Estimated by a model fitted to DFT

formula  functional  remark  ideal work of separation [J/m2]
tetragonal CoGa3(001) grown on cubic HoMg(100)  estimated r²SCAN+rVV10  -  3.17
R3m NiS(11-20) on P63/mmc MoSe2(0001)  estimated r²SCAN+rVV10  this method failed a lab check: work of separation  0.39
Pm-3m RuAl(100) on I4/m CsAgO(110)  estimated r²SCAN+rVV10  this method failed a lab check: work of separation  1.28
R-3m As(0001) on P41212 SiO2(101)  estimated r²SCAN+rVV10  this method failed a lab check: work of separation  1.23
tetragonal PaAs2(001) grown on tetragonal MnPd(001)  estimated r²SCAN+rVV10  -  3.55
hexagonal YSi2(11-20) grown on hexagonal Sc5Ge3(0001)  estimated r²SCAN+rVV10  -  2.33
tetragonal W2B(101) grown on orthorhombic TlF(100)  estimated r²SCAN+rVV10  this method failed a lab check: work of separation  0.95
Fm-3m Cu(100) on Pm-3m K3AuO(110)  estimated r²SCAN+rVV10  this method failed a lab check: work of separation  0.55
cubic NaCl(100) grown on rhombohedral NaLuS2(0001)  estimated r²SCAN+rVV10  -  0.4
cubic Fe3Al(110) grown on cubic Cu3TaSe4(110)  estimated r²SCAN+rVV10  this method failed a lab check: work of separation  1.43
Pnnm CaBr2(010) on I4/mmm Sr4P2O(001)  estimated r²SCAN+rVV10  -  0.39
Fm-3m Fe3Al(100) on P213 CoSi(100)  estimated r²SCAN+rVV10  -  4.07